Estimated by a model fitted to DFT

| formula | symmetry | system | theory | result |
|---|---|---|---|---|
| baddeleyite (ZrO2) | - | Hf in place of one Zr atom paired with substitutional Lu on the Zr sublattice | ML-predicted HSE06 | binding energy with the Fermi level at mid-gap 0 eV |
| hafnon, HfSiO4 | - | Al on Hf's site next to Al on Si's site | ML-estimated HSE06 | binding energy (Fermi level at the conduction band's bottom) -0.13 eV |
| 2H-MoS2 | P63/mmc | complex of a H interstitial and interstitial Mo | ML-estimated HSE06 | binding energy for all-neutral constituents 1.74 eV |
| wurtzite GaN | P63mc | nearest-neighbor pair of a hydrogen interstitial and interstitial gallium | ML-predicted HSE06 | equilibrium binding energy at mid-gap 0.41 eV |
| InGaZnO4 | P2/m | interstitial Li atom in the first coordination shell of substitutional Mg on the Ga site, an ordered alloy | ML-HSE06 | pair binding energy at total charge +1 0.13 eV |
| zinc-blende SiGe | F-43m | N_Si-Cu_i pair, an ordered alloy | ML-estimated HSE06 | binding energy (positive if they attract) (between neutral defects) 1.6 eV |
| β-Si3N4 | - | substitutional Sn on the Si sublattice beside B substituting for Si | surrogate HSE06 | pair binding energy (B_Si(-1) + Sn_Si(-2) → B_Si–Sn_Si(-3)) -0.59 eV |
| zinc-blende GaAs | F-43m | Ta on Ga's site next to Te on As's site | surrogate HSE06 | binding energy, neutral complex from neutral partners 0.31 eV |
| o-HfO2 | Pca21 | N on O's site next to Sc on Hf's site | surrogate HSE06 | binding energy (positive if they attract) (N_O(+5) + Sc_Hf(-1) → N_O–Sc_Hf(+4)) 1.57 eV |
| diamond cubic Si | - | Zn-on-Si substitution as a nearest neighbour of substitutional In on the Si site | ML-HSE06 | binding energy (Fermi level at the valence band's top) 1.47 eV |
| zinc-blende InP | - | As at an In site next to an As atom occupying an In site | surrogate HSE06 | binding energy when E_F lies at mid-gap 0.34 eV |
| β-Ga2O3 | - | nearest-neighbour configuration of an extra H atom between lattice sites and Sb substituting for Ga | ML-estimated HSE06 | binding energy (attraction positive) for Sb_Ga(+2) + H_i(+1) → Sb_Ga–H_i(+3) -0.71 eV |
| diamond | - | substitutional Cl on the C site with the Ga_C substitutional defect as its nearest neighbour | surrogate HSE06 | fixed-charge binding energy for Cl_C(+1) + Ga_C(-1) → Cl_C–Ga_C(0) 2.52 eV |
| 4H-SiC | P63mc | Na_i interstitial beside a Sn_C substitution | surrogate HSE06 | binding energy, neutral complex from neutral partners 0.38 eV |
| θ-Al2O3 | C2/m | Na interstitial beside substitutional As on the Al sublattice | ML-HSE06 | complex binding energy for total charge -1 1.85 eV |
| cubic In2O3 | - | complex of Lu on the In site and Mg on the In site | ML-predicted HSE06 | energy lowering upon pairing, Lu_In(0) + Mg_In(+1) → Lu_In–Mg_In(+1) 0.2 eV |